Estimates, from a fitted model

Columns: ML-estimated bandgap [eV]; ML-estimated atomic volume [Å³ per atom]
Sc2ZnO4 | 5.06 11.8
AlSiAgSe4 | 2.90 24
N0.9C0.1Br7 | 2.20 31
CaPd(IO3)4 | 1.94 15.4
Ba6Al2SnSe11 | 2.17 30
Ca1.6Mg0.4P2S6 | 3.54 22
H5P3O10 | 7.91 10.7
Eu2Co2Se2O3 | 1.21 15.8
NaGaSe2 | 2.93 24
Cr2Mn2O7 | 1.21 11.6
Cd3As1.26N0.74 | 0.18 21
Te0.2S0.8 | 2.00 26
CoCl3 | 2.27 21
HfAg2Se3 | 1.04 23
Sr0.8Ba0.2Zn2P2 (space group P-3m1) | 1.32 21
Sr4DyB3O10 | 5.89 13.6
Cs5Gd(MoO4)4 | 3.84 20
Ti0.3Ge0.7SO | 2.80 20
Eu2Tl0.32K0.68CuO5.24 | 1.55 13.4
AgCd2BTe4 | 1.44 28
Ge2Te3 | 1.02 31
Li2SrSn0.95Mg0.05S4 | 3.09 22
Ru0.95Pt0.05S1.9 | 1.31 14.7
SrDy4Ti4O15 | 3.67 11.9
KSmSnS4 | 2.49 27
LaV2BiO8 | 2.62 13.9
BaSc4Ti5O17 (space group No. 11) | 3.43 11.8
NaZn0.9Mg0.1Sb | 0.59 25
Sn0.9Ge0.1Se | 0.84 27
Ba1.75Sr0.25P2O7 | 7.03 15.7
Cr5AgS8 | 1.14 17.8
SiBiSe3 | 0.74 27